Estimated by a model fitted to DFT

{"formula": "zinc-blende GaP", "sg": "F-43m", "case": "Pt(i) migration, neutral", "xc": "estimated r²SCAN", "migration barrier [eV]": 0.69}